Task: estimate the ML-r2SCAN with HSE06 band edges result for the Fe_Zn defect in SrZnAsF [Pbca, orthorhombic] (remark: further charges may be stable).
Answer: (0/-1) thermodynamic transition level above the valence band edge 1.29 eV

Task: estimate the ML-r2SCAN+rVV10 with HSE06 band edges result for the Ni_Sn defect in Al3CuSnSe2S [I-42d, tetragonal] (remark: further charges may be stable).
Answer: (0/-1) thermodynamic transition level above the valence band edge 0.70 eV

Q: What does ML-r2SCAN+rVV10 with HSE06 band edges give for the N_O defect in Au2O(SeO3)2 [Pba2, orthorhombic] (remark: further charges may be stable)?
A: The (0/-1) thermodynamic transition level above the valence band edge is 2.11 eV.

Task: estimate the ML-HSE06 result for Se vacancy in BePtSeS [R3m] (remark: further charges may be stable).
Answer: (0/-1) thermodynamic transition level above the valence band edge 1.32 eV

Q: What does ML-r2SCAN with HSE06 band edges give for the P_In defect in ordered In0.25Al0.75P [P-43m, cubic] (remark: further charges may be stable)?
A: The (0/-1) thermodynamic transition level above the valence band edge is 2.15 eV.

Q: What does ML-r2SCAN with HSE06 band edges give for the P_O defect in Ba2GaNbO6 [Fm-3m, cubic] (remark: further charges may be stable)?
A: The (0/-1) thermodynamic transition level above the valence band edge is 2.64 eV.

Q: What does ML-r2SCAN with HSE06 band edges give for the Na_Ni defect in NaNiAlS3 [P2_12_12_1, orthorhombic] (remark: further charges may be stable)?
A: The (0/-1) thermodynamic transition level above the valence band edge is 1.27 eV.

Q: What does ML-DD-RSH-CAM give for the V_S defect in BaZn(CS3)F2 [P6_3/m, hexagonal] (remark: further charges may be stable)?
A: The (0/-1) thermodynamic transition level above the valence band edge is 4.47 eV.

Q: What does ML-r2SCAN+rVV10 with HSE06 band edges give for Pd on Sb's site in Sb2PdS6 [C2/m] (remark: further charges may be stable)?
A: The (0/-1) thermodynamic transition level above the valence band edge is 0.51 eV.

Q: What does ML-DD-RSH-CAM give for the V_O defect in LuCuO2 [P4_2/mmc, tetragonal] (remark: further charges may be stable)?
A: The (0/-1) thermodynamic transition level above the valence band edge is 3.65 eV.

Q: What does ML-DD-RSH-CAM give for the V_N defect in ordered Sc0.125Al0.875N [Cm, monoclinic] (remark: further charges may be stable)?
A: The (0/-1) thermodynamic transition level above the valence band edge is 5.01 eV.

Q: What does ML-r2SCAN with HSE06 band edges give for the Mg_Y defect in Y2Hf2O5Se2 [I4/mmm, tetragonal] (remark: further charges may be stable)?
A: The (0/-1) thermodynamic transition level above the valence band edge is 0.16 eV.

Q: What does ML-HSE06 give for the Se_N defect in nitrate of potash [Cm, monoclinic] (remark: further charges may be stable)?
A: The (0/-1) thermodynamic transition level above the valence band edge is 3.39 eV.

Task: estimate the ML-r2SCAN with HSE06 band edges result for Nb on Zr's site in Sr7Zr(BO3)6 [R-3] (remark: further charges may be stable).
Answer: (0/-1) thermodynamic transition level above the valence band edge 4.26 eV

Q: What does ML-DD-RSH-CAM give for N vacancy in Mg3ScN3 [P1] (remark: further charges may be stable)?
A: The (0/-1) thermodynamic transition level above the valence band edge is 3.13 eV.

Task: estimate the ML-HSE06 result for the N_O defect in BaHo2ZnP2O2 [R-3, rhombohedral] (remark: further charges may be stable; 4f levels left out).
Answer: (0/-1) thermodynamic transition level above the valence band edge 0.00 eV

Task: estimate the ML-HSE06 result for the Cl_O defect in yttrium orthoscandate [Ibca, orthorhombic] (remark: further charges may be stable).
Answer: (0/-1) thermodynamic transition level above the valence band edge 5.16 eV

Q: What does ML-r2SCAN with HSE06 band edges give for S on O's site in Rb2Bi2(TeO3)3F2 [Cm] (remark: further charges may be stable)?
A: The (0/-1) thermodynamic transition level above the valence band edge is 2.67 eV.

Task: estimate the ML-r2SCAN with HSE06 band edges result for the V_S defect in AuInS2 [P-4m2, tetragonal] (remark: further charges may be stable).
Answer: (0/-1) thermodynamic transition level above the valence band edge 1.00 eV

Task: estimate the ML-r2SCAN with HSE06 band edges result for the Ba_S defect in BaIn2As2S7 [Pmma, orthorhombic] (remark: further charges may be stable).
Answer: (0/-1) thermodynamic transition level above the valence band edge 1.76 eV

Task: estimate the ML-HSE06 result for the Mg_In defect in AgInGeTe4 [I-4, tetragonal] (remark: further charges may be stable).
Answer: (0/-1) thermodynamic transition level above the valence band edge 0.02 eV

Task: estimate the ML-HSE06 result for the Co_Ga defect in ordered Sc0.125Ga0.875N [Cm, monoclinic] (remark: further charges may be stable).
Answer: (0/-1) thermodynamic transition level above the valence band edge 1.55 eV

Task: estimate the ML-r2SCAN with HSE06 band edges result for the Ge_P defect in SrCa4P8 [C2/m, monoclinic] (remark: further charges may be stable).
Answer: (0/-1) thermodynamic transition level above the valence band edge 0.28 eV

Task: estimate the ML-HSE06 result for the Zn_Tl defect in thallic arsenate [Cmcm, orthorhombic] (remark: further charges may be stable).
Answer: (0/-1) thermodynamic transition level above the valence band edge 0.68 eV

Task: estimate the ML-DD-RSH-CAM result for the Pd_O defect in SrVO2(SO3)F [Pbca, orthorhombic] (remark: further charges may be stable).
Answer: (0/-1) thermodynamic transition level above the valence band edge 4.46 eV

Q: What does ML-r2SCAN+rVV10 with HSE06 band edges give for the Br_S defect in paraelectric tin hypothiodiphosphate (remark: further charges may be stable)?
A: The (0/-1) thermodynamic transition level above the valence band edge is 1.48 eV.

Q: What does ML-PBE0 give for the Li_Mg defect in Mg2NH [I4_1/amd, tetragonal] (remark: further charges may be stable)?
A: The (0/-1) thermodynamic transition level above the valence band edge is 0.91 eV.

Task: estimate the ML-r2SCAN+rVV10 with HSE06 band edges result for interstitial Sb in Sb3AsSe6 [P21/m] (remark: further charges may be stable).
Answer: (0/-1) thermodynamic transition level above the valence band edge 0.30 eV

Q: What does ML-r2SCAN with HSE06 band edges give for interstitial Cl in CaInCl5 [C2/c] (remark: further charges may be stable)?
A: The (0/-1) thermodynamic transition level above the valence band edge is 1.98 eV.

Q: What does ML-r2SCAN with HSE06 band edges give for S on Te's site in Al2Te2S [Imm2] (remark: further charges may be stable)?
A: The (0/-1) thermodynamic transition level above the valence band edge is 2.53 eV.

Q: What does ML-HSE06 give for the S_i defect in Na3VSe3S [P2, monoclinic] (remark: further charges may be stable)?
A: The (0/-1) thermodynamic transition level above the valence band edge is 1.94 eV.

Task: estimate the ML-HSE06 result for the Cu_i defect in Ge(SeO3)2 [P2_1/c, monoclinic] (remark: further charges may be stable).
Answer: (0/-1) thermodynamic transition level above the valence band edge 4.55 eV